Values estimated by a neural network for real and hypothetical materials (not simulated directly):

ML-HSE06 with spin–orbit coupling gives the AlAs1−xSbx (x = 0.9375)/AlxGa1−xSb (x = 0.4375) interface, pseudomorphic on GaSb(001) (remark: this method failed a lab check) a hole barrier from the first layer into the second of -0.30 eV. ML-HSE06 with spin–orbit coupling predicts that In0.0625Ga0.9375Sb/In0.1875Al0.8125As0.1875Sb0.8125 on In0.625Al0.375As(001) (remark: this method failed a lab check) has a hole barrier from the first layer into the second of 0.48 eV. ML-HSE06 with spin–orbit coupling predicts that the Si1−xGex (x = 0.875)/AlAs1−xSbx (x = 0.25) interface, pseudomorphic on InP(001) (remark: this method failed a lab check) has a hole barrier from the first layer into the second of 0.85 eV. ML-HSE06 with spin–orbit coupling predicts that MgS0.5625Se0.4375/GaAs on AlAs0.375Sb0.625(001) (remark: this method failed a lab check) has a hole barrier from the first layer into the second of -2.09 eV. ML-HSE06 with spin–orbit coupling predicts that the AlP/HgxCd1−xS (x = 0.5) interface, pseudomorphic on GaAs0.375Sb0.625(001) (remark: this method failed a lab check) has a hole barrier from the first layer into the second of 0.41 eV. ML-HSE06 with spin–orbit coupling predicts that the AlxGa1−xAs (x = 0.625)/In0.875Ga0.125As0.9375P0.0625 interface, pseudomorphic on GaAs(001) (remark: this method failed a lab check) has a hole barrier from the first layer into the second of -0.61 eV. ML-HSE06 with spin–orbit coupling predicts that In0.25Ga0.75As0.625P0.375/AlAs on GaAs(001) (remark: this method failed a lab check) has a hole barrier from the first layer into the second of 0.46 eV. ML-HSE06 with spin–orbit coupling predicts that the GaP1−xSbx (x = 0.8125)/InxGa1−xP (x = 0.125) interface, pseudomorphic on GaAs0.3125P0.6875(001) (remark: this method failed a lab check) has a hole barrier from the first layer into the second of 1.54 eV.